Calculated results with some random noise added

wurtzite GaN in P6_3mc, no. 186, C-Sc pair (CN–ScGa) / approximate DFT-HSE06 / transition level above valence band (0/-1) 1.46 eV